Surrogate-model predictions

Crystal, Space group, System, Method, Remark, Result
silicon, -, P at a site normally held by Si directly beside Co at an interstitial site, surrogate HSE06, -, binding energy of the +2 complex -0.53 eV
C, Fd-3m, "interstitial S diffusion, diamond-cubic, charge +2", ML-r2SCAN, -, long-range migration barrier 2.27 eV
zinc-blende AlAs, F-43m, vacancy of Al next to interstitial F, ML-estimated HSE06, -, binding energy in the neutral charge state 1.84 eV
monoclinic HfO2, -, single Ca atom replacing Hf adjacent to the Ca-on-Hf substitution, surrogate HSE06, shallow levels aren't counted, position of the -1/-2 level above the VBM 1.1 eV
zinc-blende InP, -, nearest-neighbour configuration of B occupying one In site and Sn substituting for In, estimated HSE06, -, binding energy (positive if they attract) (Fermi level at the valence band's top) -0.03 eV
θ-Al2O3, -, Cr_i in the +2 charge state, ML-estimated HSE06, -, diffusion barrier 0.93 eV
m-ZrO2, -, yttrium replacing a zirconium atom beside substitutional magnesium on the zirconium sublattice, ML-HSE06, -, equilibrium binding energy at the host's own trapped hole's level 0.72 eV
alpha-quartz SiO2, P3221, carbon interstitial paired with an iron interstitial, ML-estimated HSE06, shallow levels aren't counted, ε(+1/0) − E_V 3.61 eV
bulk 2H-MoS2, -, Hf replacing a Mo atom paired with a Re_Mo substitution, ML-predicted HSE06, -, binding energy of the neutral pair 1.37 eV
Cu2O, -, "0 state of Mo interstitial, cuprite", estimated HSE06, -, diffusion barrier 0.92 eV
monoclinic Ga2O3, -, As_O-Mg_Ga complex, surrogate HSE06, -, pair binding energy at total charge +4 2.56 eV
bixbyite In2O3, Ia-3, complex of a Hf_In substitution and substitutional La on the In sublattice, estimated HSE06, -, "energy lowering upon pairing, Hf_In(+1) + La_In(+1) → Hf_In–La_In(+2) -0.11 eV"
ZB GaAs, -, vanadium interstitial next to an O dopant on an As site, surrogate HSE06, -, binding energy (positive if they attract) (Fermi level at the valence band's top) -0.12 eV
wurtzite GaN, -, interstitial Cu next to interstitial Ga, ML-estimated HSE06, shallow levels aren't counted, transition level above valence band (+4/+2) 1.19 eV
WSe2, P63/mmc, "Bi interstitial in charge state +1, bulk 2H", ML-estimated r2SCAN, -, migration barrier 1.38 eV
Ge, Fd-3m, "+2 state of C atom at an interstitial site, diamond-cubic", ML-estimated r2SCAN, -, activation energy for migration 0.66 eV
hexagonal La2O3, -, Na-on-La substitution as a nearest neighbour of a single Nb atom replacing La, surrogate HSE06, -, binding energy (positive if they attract) (Na_La(0) + Nb_La(+2) → Na_La–Nb_La(+2)) 0.59 eV
HfZrO4, Pc, "Be atom occupying a Hf site next to a Sr atom occupying a Hf site, an ordered alloy", ML-estimated HSE06, -, binding energy (positive if they attract) (Be_Hf(-1) + Sr_Hf(0) → Be_Hf–Sr_Hf(-1)) 1.87 eV
SiC, -, "Ta_Si bound to a nearest-neighbour Si vacancy in charge state +2, 3C", ML-HSE06, -, migration barrier 6.08 eV
BeO, P63mc, "P on O moving with a neighbouring V_O in the -1 charge state, wurtzite", estimated r2SCAN, -, activation energy for migration 4.96 eV
AlN, P63mc, "Cl migration by the vacancy mechanism, wurtzite, on N's site, paired with a vacancy of N, charge +3", surrogate HSE06, -, migration barrier 4.61 eV
h-BN, P63/mmc, Fe on the B sublattice directly beside one As atom in place of a host N atom, ML-predicted HSE06, -, "energy lowering upon pairing, As_N(0) + Fe_B(-1) → As_N–Fe_B(-1) 0.69 eV"
InGaZnO4, P2/m, "Li at a site normally held by In immediately neighbouring Sr at a site normally held by In, an ordered alloy", ML-HSE06, -, binding energy for E_F pinned at the conduction band's bottom -0.6 eV
zinc-blende CdTe, -, C substituting Te and migrating via a Te vacancy in charge state -2, ML-estimated r2SCAN, -, long-range migration barrier 1.89 eV